ML-r²SCAN predicts that the (0 2 1) face of Ag6 B8 Fe4 V5 in No. 5 has a surface energy of 2.0 J/m2. ML-r²SCAN predicts that the (001) surface of C9H17NO4 in P21 has a surface energy of 0.1 J/m2. ML-r²SCAN gives the (110) surface of TaMnRh2 in P4/mmm a surface energy of 2.4 J/m2. ML-r²SCAN gives the (0 0 1) face of Au1 Nb2 Si3 in No. 38 a surface energy of 1.4 J/m2. ML-r²SCAN predicts that the (1 1 0) face of Ag4 In8 Sr1 in No. 139 has a surface energy of 0.6 J/m2. ML-r²SCAN gives the (1 0 1) face of alpha-Ti₂Se a surface energy of 1.4 J/m2. ML-r²SCAN predicts that the (100) surface of Ag3CuRh2O6 in C2/m has a surface energy of 1.0 J/m2. ML-r2SCAN+rVV10 gives the (112̄2) face of Au1 Hf1 K1 in No. 194 a surface energy of 0.5 J/m2. ML-r2SCAN+D4 predicts that the (10-1) surface of Sc4Te3SI4 in P21/m has a surface energy of 0.2 J/m2. ML-r2SCAN+rVV10 gives the (0001) face of Be1 Mo1 N2 in No. 186 a surface energy of 2.8 J/m2. ML-r2SCAN+rVV10 predicts that the (112̄0) face of Ca2 Li5 Zn12 in No. 166 has a surface energy of 1.1 J/m2. ML-r²SCAN gives the (1 0 0) face of Al2 Co4 Hf1 Mn1 in No. 123 a surface energy of 2.3 J/m2.